Surrogate-model predictions

We ran surrogate HSE06 on the Na_Hf-H_i complex in polar orthorhombic HfO2 (space group Pca21) (remark: shallow levels aren't counted) and found that its energy of the -2/-4 transition below the conduction band bottom is 1.49 eV.
When Sc on the Ga site next to a H atom at an interstitial site in zinc-blende GaP (space group F-43m) is calculated with ML-estimated HSE06 (remark: shallow levels aren't counted), the transition level below conduction band (+1/-1) is 0.97 eV.
When a complex of Na replacing a Ga atom and a Ti_Zn substitution in crystalline InGaZnO4, with Ga and Zn ordered in rows is calculated with ML-estimated HSE06 (remark: shallow levels aren't counted), the +1/0 transition level relative to the CBM (downward) is 2.54 eV.
When P on the Si site next to Pd replacing a Si atom in c-Si is calculated with ML-predicted HSE06 (remark: shallow levels aren't counted), the transition level below conduction band (0/-1) is 0.13 eV.
We ran ML-estimated HSE06 on the nearest-neighbour pair of the Nb_Mg substitutional defect and Be substituting for Mg in periclase (MgO) (remark: shallow levels aren't counted) and found that its transition level below conduction band (+3/+2) is 3.86 eV.
We ran estimated HSE06 on a nearest-neighbor pair of an aluminum vacancy and lithium substituting for aluminum in alpha-Al2O3 (space group R-3c) (remark: shallow levels aren't counted) and found that its transition level below conduction band (+2/+1) is 7.64 eV.
When the O_Sr-Li_i complex in tetragonal SrTiO3 is calculated with ML-predicted HSE06 (remark: shallow levels aren't counted), the +2/+1 thermodynamic level below the CBM is 1.74 eV.
When La substituting for Ge paired with one B atom in place of a host Ge atom at nearest-neighbour distance in SiGe, ordered as zinc blende (the real alloy is random) is calculated with ML-HSE06 (remark: shallow levels aren't counted), the -1/-2 transition level relative to the CBM (downward) is 0.18 eV.
We ran estimated HSE06 on Mn substituting for Al and substitutional Ti on the Al site on neighbouring sites in 2H-AlN (remark: shallow levels aren't counted) and found that its charge transition level (-1/-2) below the conduction band minimum is 0.07 eV.
We ran ML-HSE06 on the nearest-neighbour configuration of a single S atom replacing O and a single Mg atom replacing Zr in monoclinic ZrO2 (space group P21/c) (remark: shallow levels aren't counted) and found that its E_C − ε(+2/0) is 3.06 eV.
When an interstitial Li atom as a nearest neighbour of an interstitial Cu atom in zinc-blende GaAs is calculated with estimated HSE06 (remark: shallow levels aren't counted), the distance of the +2/0 level below the conduction band is 0.39 eV.
When the N interstitial and the O_N substitutional defect on neighbouring sites in orthorhombic Si2N2O is calculated with ML-estimated HSE06 (remark: shallow levels aren't counted), the distance of the 0/-1 level below the conduction band is 2.86 eV.